formula & space group & system & method & remark & result \\
\hline
Cd$_{0.375}$Zn$_{0.625}$Te–GaSb heterointerface, strained to Zn$_{0.625}$Cd$_{0.375}$Te (001) & - & - & ML-HSE06+SOC & this method failed a lab check & conduction band step from the first layer to the second layer -0.4 eV \\
ScAuSn(100) [F-43m]/Rb$_{2}$TeCl$_{6}$(100) [Fm-3m] heterojunction & - & - & ML-r2SCAN+rVV10 with HSE06 band edges & - & valence band step from the substrate to the film 2.7 eV \\
amorphous Zn$_{0.45}$Ga$_{0.21}$In$_{0.18}$Al$_{0.16}$O$_{1.275}$ & - & - & ML-r2SCAN+rVV10 & a learned potential made the glass & Young's modulus of elasticity 103 GPa \\
Cs$_{3}$Np$_{3}$S$_{8}$U & R-3m, no. 166 & - & ML-r2SCAN+rVV10 & - & effective mass (holes) 2.4 mₑ \\
ZnSnP$_{2}$(101) [I-42d]/SrHCl(001) [P4/nmm] heterojunction & - & - & ML-r2SCAN+rVV10 with HSE06 band edges & - & valence band step from the substrate to the film 1.7 eV \\
BaY3(BO3)4 & R32 & - & ML-DFT (r2SCAN) & - & shear modulus 35 GPa \\
Fm-3m Pt(110) on Pnnm FeAs2(101) & - & - & ML-r2SCAN+rVV10 with HSE06 band edges & this method failed a lab check & n-type SBH 0.7 eV \\
HfLa$_{2}$O$_{5}$ & Pnma, no. 62 & temperature: 300 & ML-DFT (r2SCAN) & - & average LTC at 300 K excluding isotope scattering, from r2SCAN Boltzmann transport calculations 4 W/(m K) \\
NaRhO$_{2}$(0001) [R-3m]/SrF$_{2}$(110) [Fm-3m] heterojunction & - & - & ML-r2SCAN+rVV10 with HSE06 band edges & - & valence band step from the substrate to the film 5.0 eV \\
In6B & P1 & - & ML-DFT (r2SCAN) & without LO-TO splitting & highest Γ-point phonon frequency 633 cm-1 \\
Ag(001) on Sr-ended SrVO3(001) (cubic perovskite structure) & - & - & ML-r2SCAN+rVV10 & this method failed a lab check & ideal work of separation (W$_{sep}$) 0.9 J/m2 \\
V(110) on YAlO3(001) (orthorhombic perovskite structure) & - & - & ML-r2SCAN+rVV10 with HSE06 band edges & - & n-type SBH 2.7 eV \\